# Machine-learning estimates for materials that may not exist

When amorphous Te-Sb-Sn (34 at.% Sb and 10 at.% Sn, balance Te) is calculated with ML-r2SCAN with HSE06's shift (remark: a learned potential made the glass; this method failed a lab check), the predicted Tauc gap is 0.55 eV.
We ran ML-r2SCAN with HSE06's shift on amorphous lanthanum zirconium aluminum oxide (La₀.₆₇Zr₀.₁₇Al₀.₁₆O₁.₅₈₅) (remark: a learned potential made the glass; this method failed a lab check) and found that its predicted Tauc gap is 5.22 eV.
We ran ML-r2SCAN with HSE06's shift on amorphous Sr-Hf-O (cation ratio Sr:Hf = 87:13) (remark: a learned potential made the glass; this method failed a lab check) and found that its predicted Tauc gap is 4.08 eV.
When amorphous zinc phosphorus lanthanum oxide (Zn₀.₆₅P₀.₁₈La₀.₁₇O₁.₃₅₅) is calculated with ML-r2SCAN with HSE06's shift (remark: a learned potential made the glass; this method failed a lab check), the predicted Tauc gap is 3.91 eV.
We ran ML-r2SCAN with HSE06's shift on amorphous Si66La25Al9 oxide (remark: a learned potential made the glass; this method failed a lab check) and found that its predicted Tauc gap is 6.58 eV.
We ran ML-r2SCAN with HSE06's shift on amorphous Se-Ge-Si (28 at.% Ge and 14 at.% Si, balance Se) (remark: a learned potential made the glass; this method failed a lab check) and found that its predicted Tauc gap is 1.48 eV.
When amorphous Hf₃₂.₁Y₅.₂O₄₃.₉N₁₈.₈ is calculated with ML-r2SCAN with HSE06's shift (remark: a learned potential made the glass; this method failed a lab check), the predicted Tauc gap is 3.64 eV.
When a-Al2O3–HfO2–Nb2O5 (36.6 mol% Al2O3, 47.3 mol% HfO2, 16 mol% Nb2O5) is calculated with ML-r2SCAN with HSE06's shift (remark: a learned potential made the glass; this method failed a lab check), the predicted Tauc gap is 4.42 eV.
We ran ML-r2SCAN with HSE06's shift on amorphous lead sodium germanium aluminum oxide (Pb₀.₄₅Na₀.₄Ge₀.₀₉Al₀.₀₆O₀.₉₂) (remark: a learned potential made the glass; this method failed a lab check) and found that its predicted Tauc gap is 2.79 eV.
When amorphous Zn₅₀.₉Hf₂.₁O₃₀.₅N₁₆.₄ is calculated with ML-r2SCAN with HSE06's shift (remark: a learned potential made the glass; this method failed a lab check), the predicted Tauc gap is 1.97 eV.
We ran ML-r2SCAN with HSE06's shift on amorphous As49Nb36Hf15 oxide (remark: a learned potential made the glass; this method failed a lab check) and found that its predicted Tauc gap is 4.34 eV.
When amorphous Sn41Sb31S14Se14 is calculated with ML-r2SCAN with HSE06's shift (remark: a learned potential made the glass; this method failed a lab check), the predicted Tauc gap is 0.27 eV.
We ran ML-r2SCAN with HSE06's shift on amorphous Ti98Al2 oxynitride with 19% N (remark: a learned potential made the glass; this method failed a lab check) and found that its predicted Tauc gap is 3.33 eV.
When amorphous S-Al (15 at.% Al, balance S) is calculated with ML-r2SCAN with HSE06's shift (remark: a learned potential made the glass; this method failed a lab check), the predicted Tauc gap is 2.28 eV.
We ran ML-r2SCAN with HSE06's shift on amorphous zirconium silicon yttrium oxide (Zr₀.₆₂Si₀.₃Y₀.₀₈O₁.₉₆) (remark: a learned potential made the glass; this method failed a lab check) and found that its predicted Tauc gap is 5.38 eV.
When amorphous lanthanum tungsten boron indium oxide (La₀.₅W₀.₂₃B₀.₂₂In₀.₀₅O₁.₈₄₅) is calculated with ML-r2SCAN with HSE06's shift (remark: a learned potential made the glass; this method failed a lab check), the predicted Tauc gap is 4.52 eV.